Surrogate-model predictions for known or invented materials (not calculations):

Within ML-r2SCAN meta-GGA, SrSiOSe2 (#19) (temperature: 300 K) is found to have a lattice thermal conductivity without isotope scattering of 0.9 W m⁻¹ K⁻¹. A dilute Se solute in Zr (P63/mmc) was studied in ML-r2SCAN meta-GGA, where its solution energy relative to the elemental solute equals -1.2 eV. A (201) slab of Ca2ZnGe2OS6 (#113) was studied in ML-r2SCAN meta-GGA, where its surface energy equals 0.6 J/m². Al8GaPd2Au (Pm) was studied in ML-r2SCAN meta-GGA, where its bulk modulus equals 107 GPa. Ba5ZnTe2Ru2O16 (#8) was studied in ML-r2SCAN meta-GGA, where its hole effective mass equals 8 m₀. A (001) slab of CaCo2Ge2 (#129) was studied in ML-r2SCAN meta-GGA, where its surface energy equals 1.2 J/m². A dilute Al impurity in tin (Sn) (#141) was studied in ML-r2SCAN meta-GGA, where its solution energy relative to the elemental solute equals 0.4 eV. Within ML-r2SCAN meta-GGA, Li4Ce3YSe7S (#20) is found to have a G-modulus of 31 GPa. BaCa2(BO3)2 (#111) was studied in ML-r2SCAN meta-GGA, where its high-frequency relative permittivity equals 3.0. Within ML-r²SCAN+rVV10, B18H20O4 (#2) is found to have a hole effective mass of 10 m₀. Within ML-HSE06 + SOC, InAlAs (In fraction 0.8125)/In0.6875Al0.3125As0.875Sb0.125, coherently strained to (110)-oriented InP (remark: this method failed a lab check) is found to have an electron barrier from In0.8125Al0.1875As into In0.6875Al0.3125As0.875Sb0.125 of 0.2 eV. Within ML-r2SCAN meta-GGA, TlSr2IO6 (R3) (at 300 K) is found to have a lattice thermal conductivity without isotope scattering of 1.1 W m⁻¹ K⁻¹.